Surrogate-model predictions

* monoclinic hafnia [P21/c, #14], Be–F defect pair (Be_i–F_i): ML-estimated HSE06 binding energy of the complex (Be_i (q = +2) + F_i (q = -1) ⇌ (Be_i–F_i) (q = +1), positive = bound) 0.99 eV
* hexagonal gallium nitride, B–K defect pair (B_Ga–K_Ga): ML-predicted HSE06 binding energy of the complex (B_Ga (q = 0) + K_Ga (q = -2) ⇌ (B_Ga–K_Ga) (q = -2), positive = bound) 0.77 eV
* alpha-Al2O3 [R-3c], Y on Al's site next to interstitial H: estimated HSE06 binding energy of the complex (neutral defects, positive = bound) 0.13 eV
* wurtzite aluminum nitride, Mg–Li defect pair (Mg_Al–Li_i): estimated HSE06 binding energy of the complex (Mg_Al (q = 0) + Li_i (q = +1) ⇌ (Mg_Al–Li_i) (q = +1), positive = bound) 0.3 eV
* alpha-quartz silica, Se–Zn defect pair (Se_O–Zn_Si): surrogate HSE06 binding energy of the complex (Fermi energy at mid-gap, positive = bound) 1.36 eV
* c-silicon, Pd–C defect pair (Pd_Si–C_i): ML-estimated HSE06 binding energy of the complex (Pd_Si (q = -1) + C_i (q = 0) ⇌ (Pd_Si–C_i) (q = -1), positive = bound) 1.71 eV
* ordered Hf0.5Zr0.5O2 [Pc, #7], Ti–C defect pair (Ti_Hf–C_i), chemically ordered alloy: ML-predicted HSE06 binding energy of the complex (neutral defects, positive = bound) 0.89 eV
* beta-Ga2O3 [C2/m], As on Ga's site next to Cl on O's site: ML-predicted HSE06 binding energy of the complex (neutral defects, positive = bound) 0.22 eV
* 4H-silicon carbide, H–Mn defect pair (H_i–Mn_i): ML-predicted HSE06 binding energy of the complex (H_i (q = -1) + Mn_i (q = +1) ⇌ (H_i–Mn_i) (q = 0), positive = bound) 1.7 eV
* monoclinic zirconium dioxide, Ti–W defect pair (Ti_Zr–W_Zr): estimated HSE06 binding energy of the complex (Ti_Zr (q = -1) + W_Zr (q = 0) ⇌ (Ti_Zr–W_Zr) (q = -1), positive = bound) 0.07 eV
* cubic Y2O3 [Ia-3], Ca on Y's site next to Ta on Y's site: surrogate HSE06 binding energy of the complex (Ca_Y (q = -1) + Ta_Y (q = +1) ⇌ (Ca_Y–Ta_Y) (q = 0), positive = bound) 0.43 eV
* hexagonal lanthana, Mg–Li defect pair (Mg_La–Li_i): surrogate HSE06 binding energy of the complex (neutral defects, positive = bound) 4.91 eV